Machine-learning estimates, not calculations

* monoclinic HfO2, Be_Hf substitutional defect with Ti occupying one Hf site as its nearest neighbour: surrogate HSE06 binding energy (positive if they attract) (Be_Hf(+1) + Ti_Hf(0) → Be_Hf–Ti_Hf(+1)) 0.38 eV